# Surrogate-model predictions for materials that may not exist

Compound, Symmetry, System, Method, Remark, Result
a-SiO2/a-HfO2 interface with Ga–P oxide interlayer (cation ratio 75:25), -, -, ML-r2SCAN meta-GGA, a learned potential made the glass; this method failed a lab check; the HfO2 is largely crystalline, threshold shift 0.00 V
V3Sn(110) [Pm-3n]/Li2Se(110) [Fm-3m], -, -, ML-r2SCAN+rVV10 with HSE06 band edges, this method failed a lab check, electron barrier 0.8 eV
HgS2TeZn2, "P212121, #19", -, ML-HSE06 hybrid DFT, without LO-TO splitting, highest zone-center phonon 318 cm-1
Ca-Mg-Rh-Sn compound Ca2MgRhSn4, "Amm2, #38", -, ML-r2SCAN meta-GGA, -, formation energy -0.5 eV/atom
iron cesium lanthanum fluoride FeCsLaF6, "P21/c, #14", -, ML-HSE06 hybrid DFT, -, estimated band gap 4.1 eV
(20-1)-oriented NSc6Te2 surface, "C2/m, #12", -, ML-r2SCAN meta-GGA, -, surface energy 1.0 J/m2
ordered W0.5Mo0.5S2, "Amm2, #38", Li interstitial, ML-DD-RSH-CAM, further charges may be stable, transition level above valence band (+1/0) 1.4 eV
TiAuGa, F-43m, -, ML-r2SCAN meta-GGA, -, electronic permittivity 23
amorphous Si66Ge19Zr15 oxide, -, -, ML-r2SCAN+rVV10, a learned potential made the glass, Young's modulus 62 GPa
lithium chromium molybdenum oxide LiCr2Mo3O12, "P-1, #2", -, ML-r2SCAN+U, -, hole mass 15 m_e
F7H6Li6Np, "P-1, #2", -, ML-HSE06 hybrid DFT, -, estimated band gap 3.3 eV
Sc-Sn compound Sc3Sn, "P63/mmc, #194", (10-11) facet, ML-r2SCAN meta-GGA, -, work function 3.3 eV
amorphous Si73B24Ba3 oxide, -, -, ML-r2SCAN+rVV10, a learned potential made the glass, density 2.2 g/cm³
FeMo2Pu2Si4, "Amm2, #38", -, ML-r2SCAN meta-GGA, -, formation energy -0.5 eV/atom
Ti2Nb4H3C3, C2/c, -, ML-r2SCAN meta-GGA, -, plasma frequency 3.6 eV
Ag2F14HgPdRu2, "P2/m, #10", 300 K, ML-r2SCAN meta-GGA, -, isotopically pure lattice thermal conductivity 0.7 W/(m K)
interface between Re(0001) and Si2N2O(010), -, -, ML-r2SCAN+rVV10, this method failed a lab check, work of separation 2.5 J/m²
cesium scandium niobium oxide Cs3ScNb2O8, "P-3m1, #164", -, ML-r2SCANh, -, static dielectric constant 13
GaSb3Zr5, "P63/mcm, #193", -, ML-r2SCAN meta-GGA, -, plasma frequency 2.5 eV
amorphous Hf21In22La57, -, -, ML-r2SCAN with HSE06's shift, a learned potential made the glass; this method failed a lab check, estimated Tauc gap 2.2 eV
Sr3Ca2O5, P4/nmm, -, ML-r2SCAN meta-GGA, -, estimated band gap 3.6 eV
amorphous C96Ir4 at 2.413 g/cm³, -, -, ML-r2SCAN+rVV10, a learned potential made the glass, formation energy 0.6 eV/atom
ZnCo2(PO4)2·H2O, "P21/c, #14", -, ML-r2SCAN+U, -, hole mass 14 m_e
C14H6Ag2V2NiO10, "P-1, #2", -, ML-r2SCAN+rVV10, -, shear modulus 12 GPa
amorphous Li26Se61S13, -, -, ML-r2SCAN+rVV10, a learned potential made the glass, Young's modulus 20 GPa
O10PdSSiTe2, "P-31c, #163", -, ML-HSE06 hybrid DFT, -, electronic permittivity 3.9
ZrPt3/CdZnTe2(110) interface, -, -, ML-r2SCAN with HSE06 band edges, this method failed a lab check, electron barrier 0.6 eV
barium zirconium tin nitride Ba2ZrSnN4, "C2/m, #12", "(100) facet, from the bulk band edges", ML-HSE06 hybrid DFT, -, ionization potential 2.6 eV
sulfur(IV) fluoride, "P212121, #19", -, ML-r2SCAN+rVV10, without LO-TO splitting, highest zone-center phonon 929 cm-1
glassy WLaAlZnOx (W:La:Al:Zn = 40:25:25:10), -, -, ML-r2SCAN+rVV10, a learned potential made the glass, Young's modulus 61 GPa
(001)-oriented BiH12C4N3O4 surface, "P-1, #2", -, ML-r2SCAN meta-GGA, -, ionization potential 6.0 eV
magnesium aluminum sulfide Mg2Al2S5, "P-3m1, #164", Li on the Mg site, ML-r2SCAN+rVV10 with HSE06 band edges, further charges may be stable, transition level above valence band (0/-1) 0.8 eV